Rough figures, taken from calculations and perturbed at random

Calculations on Ni in interstitial configuration carrying total charge +1 in Cu2O [Pn-3m] (cuprite, unpaired electrons: 1) with approximate r2SCAN yield a diffusion barrier (in all three dimensions) of 0.51 eV.
With approximate r2SCAN, we obtain for As_i, q = +3 in bixbyite Y2O3 a migration enthalpy (in all three dimensions) of 2.44 eV.
Calculations on mobile interstitial S in charge state -2 in rhombohedral YOF with approximate r2SCAN (remark: In r2SCAN a form with the displaced host atom further from the guest, or the host further rearranged, lies up to 0.2 eV below the lowest compact form) yield an activation energy for migration (within the (0 0 1) plane) of 1.04 eV.
With approximate r2SCAN, we obtain for B interstitial in the +3 charge state in In2O3 [Ia-3] (bixbyite) a migration energy (in all three dimensions) of 1.59 eV.
Calculations on La migration by the vacancy mechanism in SnO2 [P42/mnm] (rutile, on Sn's site, paired with a vacancy of Sn, charge -5) with approximate HSE06 (remark: The guest and the vacancy have formal charges of one sign, so they may repel, and be kept together only by the definition) yield an energy barrier for diffusion (excluding formation) (along [0 0 1]) of 3.36 eV.
With approximate r2SCAN, we obtain for interstitial Mg atoms with charge +2 in Al2O3 [C2/m] (θ-phase) a kinetic barrier to long-range diffusion (along [0 1 0]) of 0.8 eV.
With approximate r2SCAN, we obtain for the Pt_Cu–V_Cu complex in fcc Cu a rate-limiting migration barrier (in all three dimensions) of 0.95 eV.
With approximate HSE06, we obtain for K interstitial carrying total charge +1 in wurtzite BeO a migration barrier (within the (0 0 1) plane) of 1.26 eV.
Calculations on Pt interstitial in the 0 charge state in ZrO2 [P21/c] (monoclinic) with approximate HSE06 (remark: The lowest form's or the saddle's largest moves, in the smaller cell and then in HSE06, add up to over 0.8 Å, so HSE06's value is less sure) yield a migration barrier (within the (1 0 0) plane) of 2.24 eV.
With approximate HSE06, we obtain for the interstitial Sb atom carrying total charge +3 in CaF2 [Fm-3m] (fluorite-type) (remark: 4 of the search's elastic bands or relaxations gave no result, which could hide a lower path; r2SCAN's barrier changed by -0.60 eV from the smaller supercell to the larger, so it may not be converged in the cell's size) an activation energy for migration (in all three dimensions) of 2.61 eV.
Calculations on Pt_i(0) in orthorhombic YF3 with approximate r2SCAN yield a migration energy (along [0 1 0]) of 1.28 eV.
With approximate HSE06, we obtain for W on interstitial sites, q = 0 in ZnTe (zinc-blende, unpaired electrons: 4) (remark: The search reached its limit of time before it had tried every likely hop, so a lower path is likelier than usual) an energy barrier for diffusion (excluding formation) (in all three dimensions) of 0.4 eV.
With approximate HSE06, we obtain for interstitially diffusing Cl carrying total charge -1 in BN (zinc-blende) (remark: The final single points moved r2SCAN's barrier by +0.13 eV, so it depends on the k-points, or on which electronic state a run finds; At the highest saddle the closed shell isn't the lowest electronic state; If the spin changes on the way, to 2 unpaired electrons, the barrier in r2SCAN in the smaller cell could be as low as 2.69 eV) a diffusion barrier (in all three dimensions) of 2.7 eV.
With approximate r2SCAN, we obtain for the -1 state of interstitial N in MgO [Fm-3m] (rock-salt) a migration barrier (in all three dimensions) of 1.35 eV.
With approximate r2SCAN, we obtain for Cl migration by the vacancy mechanism in ZrSiO4 [I41/amd] (zircon-type, on O's site, paired with a vacancy of O, charge +3) a migration barrier (in all three dimensions) of 3.79 eV.
Calculations on Ar in interstitial configuration in the 0 charge state in Sc2O3 [Ia-3] (bixbyite) with approximate r2SCAN yield a hopping barrier for long-range diffusion (in all three dimensions) of 2.26 eV.
With approximate r2SCAN, we obtain for interstitial nickel diffusion in HfSiO4 [I41/amd] (zircon-type, charge 0) an energy barrier for diffusion (excluding formation) (along [0 0 1]) of 0.09 eV.
With approximate r2SCAN, we obtain for Co atom at an interstitial site in the +1 charge state in InGaAs2 [P-4m2] (ordered zinc-blende, unpaired electrons: 2) (remark: The search reached its limit of time before it had tried every likely hop, so a lower path is likelier than usual) an activation energy for migration (within the (0 0 1) plane) of 0.43 eV.